Machine-learning estimates for real and hypothetical materials (not simulated directly)

* Li6Hf5Sc5Cr3O25 in P-4m2, at 300 K: ML-DFT-r2SCAN thermal-conductivity-weighted median phonon lifetime 23 ps
* FO₄RhS in P-1, at 300 K: ML-DFT-r2SCAN thermal-conductivity-weighted median phonon lifetime 12 ps
* ordered MgTe₀.₂S₀.₈ in I4/mmm, at 300 K: ML-DFT-r2SCAN thermal-conductivity-weighted median phonon lifetime 6 ps
* O₄Sr₂Zr in Pbca, at 300 K: ML-r²SCAN+U thermal-conductivity-weighted median phonon lifetime 7 ps
* AuMgS₇Sm₃ in P6₃, at 300 K: ML-DFT-r2SCAN thermal-conductivity-weighted median phonon lifetime 14 ps
* CuO₈S₂Si in P-1, at 300 K: ML-DFT-r2SCAN thermal-conductivity-weighted median phonon lifetime 3.2 ps
* As₃CaGaSn in Imm2, at 300 K: ML-r²SCAN+rVV10 thermal-conductivity-weighted median phonon lifetime 7 ps
* K₂PtS₂ in Immm, at 300 K: ML-DFT-r2SCAN thermal-conductivity-weighted median phonon lifetime 8 ps
* Ba3Sr2GeTe6 in C2/m, at 300 K: ML-r²SCAN+rVV10 thermal-conductivity-weighted median phonon lifetime 8 ps
* Ce3Au3Sb4 in I-43d, at 300 K: ML-r²SCAN+rVV10 thermal-conductivity-weighted median phonon lifetime 22 ps
* MnNa₅S₄ in Pmmn, at 300 K: ML-r²SCAN+rVV10 thermal-conductivity-weighted median phonon lifetime 5 ps
* ThPdSn in F-43m, at 300 K: ML-DFT-r2SCAN thermal-conductivity-weighted median phonon lifetime 13 ps
* NbO₇PTi in Pc, at 300 K: ML-r²SCAN+U thermal-conductivity-weighted median phonon lifetime 2.2 ps
* BiYS3 in R3m, at 300 K: ML-r²SCAN+rVV10 thermal-conductivity-weighted median phonon lifetime 21 ps
* Ga₃Li₃SSe₂Te₃ in Cmc2₁, at 300 K: ML-DFT-r2SCAN thermal-conductivity-weighted median phonon lifetime 42 ps
* BaS₂Zn in Pna2₁, at 300 K: ML-DFT-r2SCAN thermal-conductivity-weighted median phonon lifetime 9 ps
* Cu₃Ga₅S₁₂Se₄Zn₇ in P3m1, at 300 K: ML-r²SCAN+rVV10 thermal-conductivity-weighted median phonon lifetime 40 ps
* Br₆Cs₄Sr in R-3c, at 300 K: ML-r²SCAN+rVV10 thermal-conductivity-weighted median phonon lifetime 6 ps
* CaMgCo2F8 in Cmmm, at 300 K: ML-r²SCAN+U thermal-conductivity-weighted median phonon lifetime 3.1 ps
* Ba₂La₂O₅ in Pbam, at 300 K: ML-DFT-r2SCAN thermal-conductivity-weighted median phonon lifetime 2.9 ps
* ordered Sr₀.₇₅Ca₀.₂₅AlCrO₄ in P-1, at 300 K: ML-DFT-r2SCAN thermal-conductivity-weighted median phonon lifetime 11 ps
* GaMnNd₃S₇ in P6₃, at 300 K: ML-DFT-r2SCAN thermal-conductivity-weighted median phonon lifetime 16 ps
* BaCo(SeO4)2 in P-1, at 300 K: ML-DFT-r2SCAN thermal-conductivity-weighted median phonon lifetime 2.8 ps
* RaS₃V in Cc, at 300 K: ML-DFT-r2SCAN thermal-conductivity-weighted median phonon lifetime 7 ps